Rough figures, taken from calculations and perturbed at random

Compound & Case & Theory & Diffusion barrier (along [1 0 0]) [eV] \\
\hline
polar orthorhombic HfO2 & Br on interstitial sites carrying total charge +1 & approximate HSE06 & 1.16 \\